Sr₃Nb₄PbSe₁₉S₃ [P6₃, hexagonal] / ML-r²SCAN+rVV10 / single-crystal elastic constant C33 50 GPa